Calculated results with some random noise added

## C [Fd-3m], nearest-neighbor pair of B substituting for C and substitutional As on the C sublattice
approximate HSE06 results
neutral binding energy: 5.99 eV

## cassiterite (SnO2), 1NN complex of a single Ta atom replacing Sn with a single Al atom replacing Sn
approximate HSE06 results
energy lowering upon pairing, Al_Sn(0) + Ta_Sn(+1) → Al_Sn–Ta_Sn(+1): 0.14 eV

## monoclinic HfO2 [P21/c], W on Hf's site next to interstitial O
approximate HSE06 results
remark: W_Hf–O_i(-2) is lower with its parts further apart
complex binding energy for total charge -2: 0.18 eV

## HfZrO4 [Pc], La in place of one Hf atom paired with substitutional Sc on the Hf sublattice, an ordered alloy
approximate HSE06 results
remark: the host may rearrange around La_Hf–Sc_Hf(+2); the host may rearrange around La_Hf(+1); the host may rearrange around Sc_Hf(+1)
stabilization energy of the pair in La_Hf(+1) + Sc_Hf(+1) → La_Hf–Sc_Hf(+2): 0.52 eV

## zinc-blende GaP, Si on Ga's site next to a vacancy of Ga
approximate HSE06 results
remark: Si_Ga–v_Ga can rearrange into a lower defect; v_Ga can rearrange into a lower defect
binding energy in the neutral charge state: 2.26 eV

## bulk 2H-WSe2, O on Se's site next to a vacancy of Se
approximate HSE06 results
binding energy in the neutral charge state: -0.43 eV

## wurtzite GaN [P63mc], Li substituting for Ga beside Be on the Ga site
approximate HSE06 results
stabilization energy of the pair in Be_Ga(-1) + Li_Ga(-2) → Be_Ga–Li_Ga(-3): -1.11 eV

## monoclinic ZrO2, nearest-neighbour configuration of Ga at a site normally held by Zr and Cl substituting for O
approximate HSE06 results
defect-pair binding energy for Cl_O(+1) + Ga_Zr(-1) → Cl_O–Ga_Zr(0): 1.42 eV

## zinc-blende GaAs, C at a site normally held by As paired with a single Cu atom replacing Ga at nearest-neighbour distance
approximate HSE06 results
complex binding energy for total charge -2: -0.52 eV

## cubic Y2O3, complex of Ca on the Y site and a H atom at an interstitial site
approximate HSE06 results
binding energy of the complex formed via Ca_Y(0) + H_i(+1) → Ca_Y–H_i(+1): 0.37 eV

## β-Ga2O3, nearest-neighbor pair of tin on the gallium site and lithium in place of one gallium atom
approximate HSE06 results
E_B (neutral): 2.88 eV

## zinc-blende AlAs, O substituting for As paired with the As vacancy
approximate HSE06 results
remark: the host may rearrange around O_As–v_As(0); O_As–v_As can rearrange into a lower defect
neutral complex dissociation energy: 1.65 eV

## θ-Al2O3, 1NN complex of Ga on the Al sublattice with Ga at a site normally held by Al
approximate HSE06 results
energy gain upon Ga_Al(0) + Ga_Al(0) → Ga_Al–Ga_Al(0): -0.04 eV

## alpha-quartz SiO2 [P3221], one K atom in an interstitial position with B occupying one Si site as its nearest neighbour
approximate HSE06 results
remark: the host may rearrange around B_Si–K_i(-2); some electrons of B_Si–K_i(-2) may be the host's own; the host may rearrange around K_i(-1)
binding energy at E_F = the conduction band's bottom: -1.33 eV

## silicon, P_Si-P_Si complex
approximate HSE06 results
complex binding energy for total charge +1: -0.4 eV

## wurtzite AlN, Hf-on-Al substitution and substitutional S on the N site on neighbouring sites
approximate HSE06 results
equilibrium binding energy at the valence band's top: -0.63 eV

## 3C-SiC, vacant C site directly beside a single N atom replacing C
approximate HSE06 results
reaction energy gain for N_C(+1) + v_C(0) + e⁻ → N_C–v_C(0): 0.38 eV

## SiGe, ordered as zinc blende (the real alloy is random), F_i interstitial beside the Si vacancy
approximate HSE06 results
remark: v_Si–F_i(-1) can rearrange into a lower defect; F_i can rearrange into a lower defect
reaction energy gain for v_Si(0) + F_i(-1) → v_Si–F_i(-1): 1.89 eV

## HfSiO4 [I41/amd], P on Si's site next to interstitial H
approximate HSE06 results
fixed-charge binding energy (q = 0): 0.4 eV

## quartz-type GeO2, interstitial H next to interstitial H
approximate HSE06 results
remark: the host may rearrange around H_i(-1)
energy released by the reaction H_i(-1) + H_i(+1) → H_i–H_i(0): 1.3 eV

## hexagonal La2O3, Sr_La substitutional defect with one Zr atom in place of a host La atom as its nearest neighbour
approximate HSE06 results
remark: the host may rearrange around Sr_La–Zr_La(+1); the host may rearrange around Sr_La(+1)
binding energy (Fermi level at the host's own trapped hole's level): 0.22 eV

## fluorite CaF2, 1NN complex of the H interstitial with the F interstitial
approximate HSE06 results
energy gain upon F_i(-1) + H_i(+1) → F_i–H_i(0): 1.15 eV

## β-Si3N4 [P63/m], Ge on Si's site next to a vacancy of N
approximate HSE06 results
binding energy of the +1 complex: 1.25 eV

## zinc-blende CdTe, As on the Te site paired with a V_Te vacancy
approximate HSE06 results
binding energy, neutral complex from neutral partners: 1.46 eV

## wurtzite BeO, nearest-neighbor pair of a H atom at an interstitial site and a H interstitial
approximate HSE06 results
binding energy (positive if they attract) (H_i(-1) + H_i(-1) → H_i–H_i(-2)): -0.22 eV

## tetragonal SrTiO3, Na on the Sr sublattice as a nearest neighbour of a single Sc atom replacing Ti
approximate HSE06 results
remark: sensitive to the host's soft mode; the perfect host can distort, which the reference lacks; the host may rearrange around Na_Sr–Sc_Ti(0)
E_B (neutral): 0.68 eV

## zinc-blende InP, nearest-neighbor pair of a V_P vacancy and Si on the In site
approximate HSE06 results
binding energy (Fermi level at the conduction band's bottom): 0.37 eV

## α-Ge, Ga substituting for Ge adjacent to P substituting for Ge
approximate HSE06 results
binding energy for all-neutral constituents: 1.26 eV

## c-In2O3, W_In-Zn_In complex
approximate HSE06 results
binding energy (positive if they attract) (between neutral defects): 3.13 eV

## bulk 2H-MoS2, V_S vacancy beside substitutional phosphorus on the sulfur sublattice
approximate HSE06 results
binding energy with pair and constituents neutral: 0 eV

## CuAu-I ordered InGaAs2 [P-4m2], complex of Be at a Ga site and an In vacancy, an ordered alloy
approximate HSE06 results
remark: Be_Ga–v_In(0) can rearrange into a lower defect; the host may rearrange around Be_Ga–v_In(0); Be_Ga–v_In can rearrange into a lower defect; v_In can rearrange into a lower defect
complex binding energy for total charge 0: 1.23 eV

## anatase TiO2, N on O's site next to N on O's site
approximate HSE06 results
remark: a level of N_O–N_O may be missing
binding energy of the neutral pair: 2 eV